Estimated by a model fitted to DFT

Pm-3n Nb3Sn(111) on P63/mmc Zr(0001) by ML-estimated r2SCAN+rVV10 → work of separation 3.5 J/m²
Cmcm LaRh (010)/P-4m2 HgCdTe2 (001) [zincblende (100)] stack by ML-estimated r2SCAN+rVV10 (remark: this method failed a lab check: work of separation) → work of separation 1.6 J/m²
R-3m Sb (01-15)/R-3m Bi2Te2Se (0001) stack by ML-estimated r2SCAN+rVV10 (remark: this method failed a lab check: work of separation) → work of separation 0.2 J/m²
P42/mnm IrO2 (110)/Fm-3m HoS (100) stack by ML-estimated r2SCAN+rVV10 → work of separation 3.1 J/m²
P63mc BeO (11-20)/Fm-3m NaF (100) stack by ML-estimated r2SCAN+rVV10 → work of separation 1 J/m²
F-43m CdTe (110)/P212121 GeF2 (011) stack by ML-estimated r2SCAN+rVV10 → work of separation 0.2 J/m²
I4/mmm Y2BiO2 (103)/P63/mmc WB2 (0001) stack by ML-estimated r2SCAN+rVV10 → work of separation 2.4 J/m²
Cmcm Sr3Sn2O7(100) on R-3 CaSnO3(01-12) by ML-estimated r2SCAN+rVV10 → work of separation 2 J/m²
Pm-3m NbIr3 (110)/P4/mmm NbRu (101) stack by ML-estimated r2SCAN+rVV10 → work of separation 5.6 J/m²
P21/c Pt5Se4 (001)/Pm-3m RbCaF3 (110) stack by ML-estimated r2SCAN+rVV10 (remark: this method failed a lab check: work of separation) → work of separation 0.6 J/m²
I-43d Cu15Si4 (100)/Fm-3m KI (100) stack by ML-estimated r2SCAN+rVV10 (remark: this method failed a lab check: work of separation) → work of separation 0.5 J/m²
P42/mnm IrO2 (101)/P63/mmc Ti2AlN (0001) stack by ML-estimated r2SCAN+rVV10 → work of separation 6.3 J/m²
P213 FeSi (100)/P63/mmc LiO (10-12) stack by ML-estimated r2SCAN+rVV10 → work of separation 3.9 J/m²
P42/mnm IrO2 (100)/P-43m Cu3TaSe4 (110) stack by ML-estimated r2SCAN+rVV10 (remark: this method failed a lab check: work of separation) → work of separation 1.4 J/m²
I41/amd Mo2N (001)/P4/mmm SrNb4O6 (001) stack by ML-estimated r2SCAN+rVV10 → work of separation 2.7 J/m²
Cmcm Pd3S (110)/I4/mmm Mn2Au (103) stack by ML-estimated r2SCAN+rVV10 → work of separation 2.8 J/m²
Fm-3m Rh (111)/P6/mmm YbSi2 (10-11) stack by ML-estimated r2SCAN+rVV10 → work of separation 3.8 J/m²
Fm-3m Pt (111)/Fd-3m YIr2 (110) stack by ML-estimated r2SCAN+rVV10 → work of separation 4.3 J/m²
P6/mmm YGa2 (0001)/P-3m1 NiTe2 (0001) stack by ML-estimated r2SCAN+rVV10 → work of separation 2.1 J/m²
Cmcm TaB(111) on Fm-3m Ir2P(100) by ML-estimated r2SCAN+rVV10 → work of separation 6 J/m²
Im-3m Mo (100)/I4/m Nb4N5 (001) stack by ML-estimated r2SCAN+rVV10 → work of separation 5.2 J/m²
P63/mmc Ti (0001)/P4/nmm AcOBr (001) stack by ML-estimated r2SCAN+rVV10 (remark: this method failed a lab check: work of separation) → work of separation 0.6 J/m²
I-42m Cu2CdSnTe4(101) on P42/mnm Bi2MgO6(110) by ML-estimated r2SCAN+rVV10 → work of separation 1.7 J/m²
P-1 HfZrO4(001) [baddeleyite (001)] on P4/nmm SmSF(001) by ML-estimated r2SCAN+rVV10 → work of separation 0.9 J/m²